| compound | space group | case | method | four phonon percent of heat carrying phonons scattering |
|---|---|---|---|---|
| CsBiO2 | C2/c | at 300 K | ML-DFT-r2SCAN | 15.0 |
| orthorhombic Ba2HgSe3 | Pnma | temp. 300 K | ML-r²SCAN+rVV10 | 8.3 |
| trigonal gallium phosphate | P3121 | temp. 300 K | ML-DFT-r2SCAN | 38.1 |
| monoclinic KCaMn2(HPO4)2(PO4) | C2/c | temp. 300 K | ML-r²SCAN+U | 16.1 |